Surrogate-model predictions

Pt2Ge3(100) deposited on Ti5Se4(100); ML-estimated r2SCAN+rVV10; separation work 1.2 J m-2
Ni(001)/orthorhombic perovskite-type LaGaO3(010); ML-estimated r2SCAN+rVV10 (remark: this method failed a lab check: a work of adhesion's change between two substrates); ideal work of separation (W_sep) 2.42 J m-2
LaRu2(110) deposited on AuSn(0001); ML-estimated r2SCAN+rVV10; separation work 3.01 J m-2
Os(0001) deposited on BaI2(101); ML-estimated r2SCAN+rVV10 (remark: this method failed a lab check: work of separation); separation work 0.71 J m-2
NdTe(100) deposited on MoSi2(001); ML-estimated r2SCAN+rVV10; separation work 1.87 J m-2
NiAs(10-11) deposited on InSe(0001) [P63/mmc]; ML-estimated r2SCAN+rVV10 (remark: this method failed a lab check: work of separation); separation work 0.67 J m-2
Au(100) deposited on AlN(10-10); ML-estimated r2SCAN+rVV10 (remark: this method failed a lab check: work of separation); separation work 1.86 J m-2
Ba2PdF6(100) deposited on RuAs2(101); ML-estimated r2SCAN+rVV10; separation work 0.91 J m-2
Sr(001) on ZrSi2(001) (C49 structure); ML-estimated r2SCAN+rVV10 (remark: this method has passed no lab check, and failed one on pairs that react); ideal work of separation (W_sep) 1.52 J m-2
PdTe(10-10) deposited on TiO2(100) [P42/mnm]; ML-estimated r2SCAN+rVV10 (remark: this method failed a lab check: work of separation); separation work 0.22 J m-2
CuGaSe2(110) deposited on rhombohedral LaAlO3(10-14); ML-estimated r2SCAN+rVV10; separation work 0.86 J m-2
HfB2(10-11) deposited on ZrN(100); ML-estimated r2SCAN+rVV10; separation work 2.36 J m-2
IrO2(101) deposited on Ti2AlN(0001); ML-estimated r2SCAN+rVV10; separation work 6.33 J m-2
Pnnm CuSe2(101) on P4/mmm NbIr(110); ML-estimated r2SCAN+rVV10; separation work 3.66 J m-2
VRh3(100) deposited on Li2CN2(101); ML-estimated r2SCAN+rVV10 (remark: this method failed a lab check: work of separation); separation work 0.78 J m-2
Sn(100) deposited on Ru(10-10); ML-estimated r2SCAN+rVV10; separation work 3.46 J m-2